Machine-learning estimates, not calculations

Crystal  System  Method  Binding energy for (Vac_Hf-Oᵢ)²⁻ formed from Vac_Hf²⁻ + Oᵢ⁰ (positive = bound) [eV]
m-HfO₂  oxygen-vacancy pair (Oᵢ–Vac_Hf)  ML-estimated HSE06 hybrid DFT  2.07